Machine-learning estimates, not calculations

formula & method & remark & work of separation [J/m²] \\
\hline
Ni(110) on a Bi2MgO6(110) substrate & ML-r2SCAN+rVV10 & this method failed a lab check: work of separation & 4.44 \\
Ni2B(101) on a MgV2O6(001) substrate & ML-r2SCAN+rVV10 & this method failed a lab check: work of separation & 1.4 \\
Cr(110) on an ErMg(110) substrate & ML-r2SCAN+rVV10 & - & 2.83 \\
Cu3Sn(021) on a MgB2(0001) substrate & ML-r2SCAN+rVV10 & - & 2.86 \\
RbCaF3(100) on a SrO2(001) substrate & ML-r2SCAN+rVV10 & - & 0.45 \\
I4/mmm Pa(101) on Pm-3m YZn(110) & ML-r2SCAN+rVV10 & - & 2.68 \\
PtGe(001) on a LaGa2(0001) substrate & ML-r2SCAN+rVV10 & - & 2.69 \\
Pnma PtGe(101) on I4/mcm Ni2B(110) & ML-r2SCAN+rVV10 & - & 3.69 \\
Im-3m Na(111) on Pm-3n V3Ge(111) & ML-r2SCAN+rVV10 & - & 1.23 \\
P63/mmc VP(10-10) on F-43m CuI(100) & ML-r2SCAN+rVV10 & this method failed a lab check: work of separation & 1.02 \\
NiAl(110)–Mg-terminated KMgF3(001) interface & ML-r2SCAN+rVV10 & this method failed a lab check: a work of adhesion's change between two substrates & 0.6 \\
ZrW2(110) on an YB12(110) substrate & ML-r2SCAN+rVV10 & - & 6.97 \\
K(110)–LiTaO3(11−20) interface & ML-r2SCAN+rVV10 & this method failed a lab check: a work of adhesion's change between two substrates & 0.91 \\
Nb(110) on SnO2(101) (rutile structure) & ML-r2SCAN+rVV10 & this method failed a lab check: a work of adhesion's change between two substrates & 4.03 \\
TiAl(101)–W2C(111) interface & ML-r2SCAN+rVV10 & this method has passed no lab check, and failed one on pairs that react & 3.81 \\
LuS(100) on a Zn(0001) substrate & ML-r2SCAN+rVV10 & - & 1.31 \\
Cu3NbS4(110) on a LaTaO4(001) substrate & ML-r2SCAN+rVV10 & - & 0.96 \\
V5Si3(100) on a SiO2(001) (I-42d) substrate & ML-r2SCAN+rVV10 & this method failed a lab check: work of separation & 3.16 \\
Im-3m Li(100) on Fm-3m Ag(100) & ML-r2SCAN+rVV10 & - & 1.79 \\
Ba2PCl(0001) on a GaAs(111)A substrate & ML-r2SCAN+rVV10 & - & 0.61 \\
NbPd3(112) on a BaMg2Sb2(0001) substrate & ML-r2SCAN+rVV10 & this method failed a lab check: work of separation & 1.89 \\
Sr(001) on MgTiO3(0001) (ilmenite structure) & ML-r2SCAN+rVV10 & this method failed a lab check: a work of adhesion's change between two substrates & 1.41 \\
Pnnm FeP2(010) on F-43m InP(110) & ML-r2SCAN+rVV10 & - & 1.07 \\
RuB2(001) on a Hf3Ge2(100) substrate & ML-r2SCAN+rVV10 & - & 4.12 \\
BaSb2O6(10-12) on a Cu2CdSnS4(001) substrate & ML-r2SCAN+rVV10 & - & 0.77 \\
SiTe2(0001) on a Sc3InN(100) substrate & ML-r2SCAN+rVV10 & - & 2.71 \\
Pnma Nb2C(201) on P42/mnm ZnF2(100) & ML-r2SCAN+rVV10 & this method failed a lab check: work of separation & 1.86 \\
Sr(111)–MgTiO3(10−14) interface & ML-r2SCAN+rVV10 & this method failed a lab check: a work of adhesion's change between two substrates & 1.12 \\
ScS(100) on a WSi2(001) substrate & ML-r2SCAN+rVV10 & - & 2 \\
P63/mmc AuSn(0001) on P-3m1 Rb2PtC2(10-10) & ML-r2SCAN+rVV10 & this method failed a lab check: work of separation & 0.67 \\
Pm-3m FeNi3(100) on Pmmn Ag3Sn(001) & ML-r2SCAN+rVV10 & - & 2.91 \\
HoTl(100) on an Ir2Si(001) substrate & ML-r2SCAN+rVV10 & - & 4.2 \\